Within ML-r2SCAN, Mg3P3S13O10F7 (C2) is found to have a mean linear thermal expansion at 300 K of 19 ppm/K.
Mn1 Ni1 (Pm-3m) was studied in ML-r2SCAN, quasi-harmonic to first order, where its mean linear thermal expansion at 300 K by r2SCAN equals 10 10⁻⁶/K.
Within ML-r2SCAN, quasi-harmonic to first order, BrSi (P213) is found to have a mean linear thermal expansion at 300 K by r2SCAN of 25 10⁻⁶/K.
Mn2 Ni1 Zn1 (Pm-3m) was studied in ML-r2SCAN, quasi-harmonic to first order, where its mean linear thermal expansion at 300 K by r2SCAN equals 14 10⁻⁶/K.
Ti6ZnCo2N5 (P-6m2) was studied in ML-r2SCAN, where its mean linear thermal expansion at 300 K equals 8 ppm/K.
Li2 Mg1 S4 Si1 (Pmn21) was studied in ML-r2SCAN, where its mean linear thermal expansion at 300 K equals 11 ppm/K.
NiTe2 (Fm-3m) was studied in ML-r2SCAN, where its mean linear thermal expansion at 300 K equals 13 ppm/K.
Within ML-r2SCAN, quasi-harmonic to first order, CdZrN2 (I41/amd) is found to have a mean linear thermal expansion at 300 K by r2SCAN of 11 10⁻⁶/K.
Within ML-r2SCAN, quasi-harmonic to first order, gadolinium orthoborate (GdBO3) (R-3c) is found to have a mean linear thermal expansion at 300 K by r2SCAN of 4 10⁻⁶/K.
Mg1 Rh4 Se8 (F-43m) was studied in ML-r2SCAN+rVV10, quasi-harmonic to first order, where its mean linear thermal expansion at 300 K by r2SCAN equals 8 10⁻⁶/K.
N (R-3m) was studied in ML-r2SCAN+rVV10, quasi-harmonic to first order, where its mean linear thermal expansion at 300 K by r2SCAN equals 33 10⁻⁶/K.
Within ML-r2SCAN, quasi-harmonic to first order, C1 Pt2 Y6 (P21/c) is found to have a mean linear thermal expansion at 300 K by r2SCAN of 10 10⁻⁶/K.
Ba1 Fe1 O6 Sr1 Ta1 (Pm) was studied in ML-r2SCAN, quasi-harmonic to first order, where its mean linear thermal expansion at 300 K by r2SCAN equals 10 10⁻⁶/K.
Within ML-r2SCAN, quasi-harmonic to first order, Ga1 Si1 V6 (Pm-3) is found to have a mean linear thermal expansion at 300 K by r2SCAN of 8 10⁻⁶/K.
Within ML-r2SCAN+U, CuCrO4 (P21/m) is found to have a mean linear thermal expansion at 300 K of 12 ppm/K.
FeTiTe (F-43m) was studied in ML-r2SCAN, quasi-harmonic to first order, where its mean linear thermal expansion at 300 K by r2SCAN equals 8 10⁻⁶/K.
Within ML-r2SCAN+rVV10, La3 Ni2 S7 (I4/mmm) is found to have a mean linear thermal expansion at 300 K of 12 ppm/K.
Sc6B8As3Se8 (P4/mmm) was studied in ML-r2SCAN+rVV10, where its mean linear thermal expansion at 300 K equals 9 ppm/K.
Ca1 Fr4 O8 Ra2 Te1 (Fm-3m) was studied in ML-r2SCAN, where its mean linear thermal expansion at 300 K equals 18 ppm/K.
Be1 O3 Sn1 (R3c) was studied in ML-r2SCAN, quasi-harmonic to first order, where its mean linear thermal expansion at 300 K by r2SCAN equals 5 10⁻⁶/K.
Within ML-r2SCAN, quasi-harmonic to first order, La2MgGaN (P4/mmm) is found to have a mean linear thermal expansion at 300 K by r2SCAN of 11 10⁻⁶/K.
Ca1 Pt1 S3 Se2 Ta2 (I41/a) was studied in ML-r2SCAN+rVV10, quasi-harmonic to first order, where its mean linear thermal expansion at 300 K by r2SCAN equals 8 10⁻⁶/K.
Within ML-r2SCAN+rVV10, Cs2 K2 La1 Te10 Y3 (R3c) is found to have a mean linear thermal expansion at 300 K of 17 ppm/K.
Within ML-r2SCAN, quasi-harmonic to first order, K2Ca3Mo3Re2O20 (I41/a) is found to have a mean linear thermal expansion at 300 K by r2SCAN of 16 10⁻⁶/K.